These calculated values have been blurred a little, so none is exact.

The approximate r²SCAN functional places the pair binding energy for La_Zr[+] + Ta_Zr[+] → (La_Zr-Ta_Zr)[2+] (positive if bound) for La on the Zr site adjacent to Ta on the Zr site (LaZr–TaZr) in baddeleyite (ZrO2) (remark: the host may rearrange around La_Zr–Ta_Zr(+2); the host may rearrange around La_Zr(+1)) at -0.21 eV.
In this work, the interfacial segregation energy (Ge bulk reference) for the GaAs/Ge(110) interface containing Li interstitials (1.46×10¹⁴ per cm²) at the approximate HSE level is 0.01 eV.
The short answer is that the approximate HSE pair binding energy for Si_B[+] + H_i[+] → (Si_B-H_i)[2+] (positive if bound) for Si on B's site next to interstitial H in h-BN (P63/mmc) is about 0.05 eV.
As for a (20-23) grain boundary in Ru with O in hole 3, the mean segregation energy ΔE_seg per point defect with approximate LDA (Quantum ESPRESSO, on a learned potential's structure) comes out at about -1.37 eV.
Turning to a ZrNBr/MoSi2N4 heterobilayer (remark: this method failed a lab check: barrier for holes), the approximate r2SCAN+rVV10 with HSE06 band edges valence band discontinuity ΔE_v (positive if higher in MoSi2N4) amounts to 0.91 eV.
We report the approximate r2SCAN with hybrid band edges electron injection barrier for the amorphous Sc0.7Al0.3O1.29N0.14/GaN interface (remark: a learned potential made the glass; this method failed a lab check: barrier for electrons) as 1.85 eV.
When sample 3 of the Si/amorphous Ti0.50Si0.50 junction with Si replaced by In at site 1 of the film (neighbour shell of 4 Ti and 3 Si) is treated with approximate r2SCAN (VASP, relaxed, cutoff ev: 420, datasets: semicore, spin orbit: False), the dopant segregation energy referenced to the bulk is -0.6 eV.
Q: What is the approximate PBE0 pair binding energy for C_O[-] + Mg_Ga[-] → (C_O-Mg_Ga)[2-] (positive if bound) for C on the O site adjacent to Mg on the Ga site (CO–MgGa) in β-Ga2O3? A: -0.8 eV.
For the lowest energy found at a separation of 5.08 Å relative to the nearest-neighbor pair (charge state 0) for Cl on the S site adjacent to Nb on the Mo site (ClS–NbMo) in molybdenite (MoS2) (P63/mmc), the approximate r²SCAN value is about 0.29 eV.
Approximate r²SCAN puts the activation energy for diffusion for diffusion of the W_Ti-V_Ti complex in hcp Ti (P63/mmc) at 2.78 eV.
Checked the approximate HSE 3D migration barrier for diffusion of interstitial He in cuprite Cu2O (Pn-3m, neutral) and got about 0.2 eV.
Turning to As on the Si site adjacent to Cl on the C site (AsSi–ClC) in 4H-SiC (P63mc), the approximate r²SCAN (0/+) thermodynamic transition level above the valence band edge amounts to 2.03 eV.
Next is the Hf impurity in Cu at T = 600 K, where approximate r²SCAN puts the minimum segregation energy at -1.36 eV.
Approximate r²SCAN puts the activation energy for diffusion for Cr migration by the vacancy mechanism in Ni (Fm-3m, fcc, on Ni's site, paired with a vacancy of Ni) at about 3.13 eV.
The (+/2+) thermodynamic transition level below the conduction band edge obtained with approximate HSE for an As substitutional adjacent to an As substitutional (AsGe–AsGe) in Ge is -0.12 eV.
